Source of all values: a machine-learned model estimating the named method's output, not calculations or measurements. Some random noise has been added.

The work of adhesion (energy per area to part the interface into relaxed surfaces, leaving the impurity where the energy is lower) that surrogate r2SCAN+rVV10 assigns to the Cd(0001)/β-gallia-type Al2O3(100) interface with S at 0.46 monolayer coverage (remark: this method failed a lab check: a work of adhesion's change between two substrates) is about 0.4 J/m².
Surrogate r2SCAN puts the relaxed separation energy per unit area for Nb-ended NbB2(0001) (aluminium diboride structure) coated with Sb(0001), with H impurities at 5.5e14 cm⁻² at the boundary (remark: not checked against measurements) at 1.2 J/m².
Applied to a single Cr interstitial and Ca on the Si sublattice on neighbouring sites in SiGe, ordered as zinc blende (the real alloy is random) (remark: all defects neutral), surrogate HSE06 gives the binding energy as 2.06 eV.
Using surrogate r2SCAN+rVV10, we find that the relaxed work of separation for the Au(001)/LiTaO3(10-10) (lithium niobate structure) junction incorporating B at 1/4 monolayer coverage (remark: this method failed a lab check: a work of adhesion's change between two substrates) is about 1.14 J/m2.
Note on rock salt-type BaO(001) covered first with F at a dose of 6.6e14 cm^-2 and then with Co(0001) (remark: this method failed a lab check: a work of adhesion's change between two substrates): relaxed adhesion energy (work per area to split the interface, minimized over which surface keeps the impurity) with surrogate r2SCAN+rVV10 is 1.32 J/m².
For the cumulative binding energy for the SP2V complex in germanium (remark: all defects neutral), the surrogate HSE06 value is 5.28 eV.
Surrogate r2SCAN segregation energy (energy change on moving the dopant from inside the semiconductor to its most stable interface site) for one Hf atom in an interstitial position at the interface of Er5Si3 on SiGe(001) (remark: an idealized interface): -3.21 eV.
For Cu3Au(111) bonded to AlF3(10-10) (rhombohedral trifluoride structure) with an amount of S equivalent to 1/2 ML in between (remark: not checked against measurements), we find the surrogate r2SCAN work of separation to be 0.06 J/m².
Surrogate r2SCAN | TiN(001) on Al-ended Ti2AlC(0001) (211 MAX structure) with 13.5 Cl atoms per square nanometre between them (remark: not checked against measurements) | work of adhesion (energy per area to part the interface into relaxed surfaces, leaving the impurity where the energy is lower) | 0.81 J/m2
What does surrogate r2SCAN give for the bulk-to-interface segregation energy of the Sb_Si substitutional defect at an interface site in the La4Rh3/Si(111) stack (remark: an idealized interface)? about -1.28 eV.
If you need the segregation energy (negative when the best interface site is more stable than a site inside the semiconductor) for As on the Si sublattice where Pt3Si meets SiGe(110) (remark: an idealized interface), surrogate r2SCAN gives about -0.9 eV.
Checked the surrogate HSE06 pair binding energy (neutral charge states, negative if unbound) for one Te atom in place of a host F atom and Mg substituting for Ca on neighbouring sites in CaF2 (Fm-3m) and got about 1.4 eV.
Entry for the C_O substitutional defect and an extra Fe atom between lattice sites side by side in Si2N2O (Cmc21) (remark: all defects neutral): surrogate HSE06 defect-pair binding energy = about 5.4 eV.
The short answer is that the surrogate r2SCAN dopant segregation energy (positive if the dopant prefers the semiconductor interior to every interface site) for the W interstitial sitting between the Ta2Si film and the Si(001) surface (remark: an idealized interface) is about -2.6 eV.
Question: For an interface holding a sheet density of 9.1e14 B atoms per cm² between La(111) and W-ended WC(0001) (tungsten carbide structure) (remark: this method has passed no lab check, and failed one on pairs that react), what is the relaxed adhesion energy (work per area to split the interface, minimized over which surface keeps the impurity) in surrogate r2SCAN+rVV10? Answer: 3.76 J/m2.
Modelling Cu(111) on TaN-ended TaN(11-21) (ε-TaN structure) with an amount of F equivalent to 0.17 ML between them (remark: not checked against measurements) with surrogate r2SCAN, one finds that the relaxed work of separation (cost per unit area of detaching the film, with the impurity on the more favourable face) is 0.98 J/m².
As for Mg occupying one Al site and an empty O lattice site on neighbouring sites in rhombohedral LaAlO3 (remark: all defects neutral), the defect-defect binding energy with surrogate HSE06 comes out at 4.1 eV.
Using surrogate r2SCAN+rVV10, we find that the separation energy per unit area (after relaxation, impurity kept on the side that minimizes the energy) for a layer of W(110) on a substrate of Co-ended FeSi-type CoSi(111) with F at 3.0 atoms per nm² sandwiched between them (remark: this method has passed no lab check, and failed one on pairs that react) is about 3.06 J/m².
